Estimates for ideal, clean interfaces

According to ML-estimated r²SCAN+rVV10, a film of Pd2B(101) (Pnnm) on ZnO(11-20) (P63mc) (remark: this method failed a lab check: work of separation) has a work of separation of 1.46 J/m².
According to ML-estimated r²SCAN+rVV10, a film of Tc(0001) (P63/mmc) on Mg2Sn(111) (Fm-3m) (remark: this method failed a lab check: work of separation) has a work of separation of 2.26 J/m².
At the ML-estimated r²SCAN+rVV10 level, a film of IrO2(100) (P42/mnm) on GeS(100) (Pnma) (remark: this method failed a lab check: work of separation) shows a work of separation of 1.68 J/m².
According to ML-estimated r²SCAN+rVV10, a film of Gd2BiO2(001) (I4/mmm) on MgAl2O4(100) (Fd-3m) (remark: this method failed a lab check: work of separation) has a work of separation of 2.25 J/m².
At the ML-estimated r²SCAN+rVV10 level, a film of SiO2(001) (P41212) on ScAlN2(010) (Pmc21) [wurtzite (10-10)] shows a work of separation of 2.79 J/m².
At the ML-estimated r²SCAN+rVV10 level, a film of Ag(110) (Fm-3m) on RuGa2(010) (Fddd) (remark: this method failed a lab check: work of separation) shows a work of separation of 2.72 J/m².
At the ML-estimated r²SCAN+rVV10 level, the Al3Sc(111)/NiGe(011) interface (remark: this method has passed no lab check, and failed one on pairs that react) shows a work of separation of 2.36 J/m².
According to ML-estimated r²SCAN+rVV10, a film of Cr3C2(001) (Pnma) on LiAlGe(110) (F-43m) (remark: this method failed a lab check: work of separation) has a work of separation of 2.66 J/m².
According to ML-estimated r²SCAN+rVV10, a film of Ta3B2(110) (P4/mbm) on GaBO3(10-11) (R-3c) (remark: this method failed a lab check: work of separation) has a work of separation of 2.53 J/m².
At the ML-estimated r²SCAN+rVV10 level, the Ir(001)/InTaO4(−111) interface (remark: this method failed a lab check: a work of adhesion's change between two substrates) shows a work of separation of 1.81 J/m².
At the ML-estimated r²SCAN+rVV10 level, a film of PbI2(0001) (P63mc) on RbPrSe2(10-11) (R-3m) shows a work of separation of 0.16 J/m².
According to ML-estimated r²SCAN+rVV10, a film of PrBr3(10-10) (P63/m) on PbI2(0001) (P63mc) has a work of separation of 0.2 J/m².
According to ML-estimated r²SCAN+rVV10, a film of WB(001) (I41/amd) on Ti3AlC(100) (Pm-3m) has a work of separation of 4.15 J/m².
At the ML-estimated r²SCAN+rVV10 level, a film of SrPd5(0001) (P6/mmm) on Ir(100) (Fm-3m) shows a work of separation of 4.7 J/m².
At the ML-estimated r²SCAN+rVV10 level, a film of Tm2O2S(0001) (P-3m1) on NaScO2(0001) (R-3m) shows a work of separation of 0.57 J/m².
At the ML-estimated r²SCAN+rVV10 level, Cmcm TaB(010) on P4/mmm TaRu(110) shows a work of separation of 5.75 J/m².
According to ML-estimated r²SCAN+rVV10, Pm-3m Ca3SnO(110) on Fm-3m GeTe(110) has a work of separation of 1.14 J/m².
At the ML-estimated r²SCAN+rVV10 level, the Sb(0001)/TaN-terminated tungsten carbide-type TaN(10−11) interface (remark: this method has passed no lab check, and failed one on pairs that react) shows a work of separation of 1.47 J/m².
At the ML-estimated r²SCAN+rVV10 level, Ag(001) on B-ended W2B(001) (CuAl2 structure) (remark: this method has passed no lab check, and failed one on pairs that react) shows a work of separation of 2.38 J/m².
According to ML-estimated r²SCAN+rVV10, a film of MoB(001) (I41/amd) on Ti2GaN(10-11) (P63/mmc) has a work of separation of 3.45 J/m².
At the ML-estimated r²SCAN+rVV10 level, a film of GaAs(111)B (F-43m) on BaS3(100) (P-421m) shows a work of separation of 1.26 J/m².
At the ML-estimated r²SCAN+rVV10 level, Pnma PtSi(011) on P63/mmc Pt2Si3(0001) shows a work of separation of 2.38 J/m².
At the ML-estimated r²SCAN+rVV10 level, a film of Co2B(211) (I4/mcm) on Rh(111) (Fm-3m) shows a work of separation of 4.99 J/m².
According to ML-estimated r²SCAN+rVV10, a film of W(110) (Im-3m) on InSb(100) (F-43m) (remark: this method failed a lab check: work of separation) has a work of separation of 2.55 J/m².
At the ML-estimated r²SCAN+rVV10 level, a film of Nb5Se4(100) (I4/m) on ScAlCO(01-12) (R-3m) (remark: this method failed a lab check: work of separation) shows a work of separation of 0.39 J/m².
According to ML-estimated r²SCAN+rVV10, a film of CaIr2P2(10-10) (P3221) on Ag2BaGeS4(001) (I-42m) has a work of separation of 1.1 J/m².
According to ML-estimated r²SCAN+rVV10, a film of AuZn(110) (Pm-3m) on Pt2Ge(11-21) (P-62m) has a work of separation of 2.53 J/m².
At the ML-estimated r²SCAN+rVV10 level, a film of SnF3(110) (Fm-3m) on RuSb2(110) (Pnnm) shows a work of separation of 0.79 J/m².
At the ML-estimated r²SCAN+rVV10 level, a film of W(111) (Im-3m) on Pt3Ge2(100) (Pnma) shows a work of separation of 4.55 J/m².
At the ML-estimated r²SCAN+rVV10 level, the NiAl(110)/Co-terminated CoSi(111) interface (remark: this method has passed no lab check, and failed one on pairs that react) shows a work of separation of 3 J/m².
According to ML-estimated r²SCAN+rVV10, a film of ScPt3(111) (Pm-3m) on Na3P(0001) (P63/mmc) (remark: this method failed a lab check: work of separation) has a work of separation of 0.97 J/m².
According to ML-estimated r²SCAN+rVV10, a film of Ga2O3(01-12) (R-3c) on MgGeN2(010) (Pna21) has a work of separation of 3.17 J/m².